Surrogate-model predictions

Ca(001) on MoN(10−10) (δ-MoN structure); ML-r2SCAN+rVV10 (remark: this method has passed no lab check, and failed one on pairs that react); work of separation (WoS): 2.24 J/m²
tetragonal AgYTe2 (001)/cubic rubidium chloride (100) interface; ML-r2SCAN+rVV10; work of interfacial separation: 0.31 J/m²
hexagonal niobium gallium carbide (0001)/L12 VRh3 (111) interface; ML-r2SCAN+rVV10; work of interfacial separation: 5.51 J/m²
titanium nitride (001) in contact with Pt-terminated PtCoO2 (0001); ML-r2SCAN+rVV10 (remark: this method has passed no lab check, and failed one on pairs that react); work of separation (WoS): 3.89 J/m²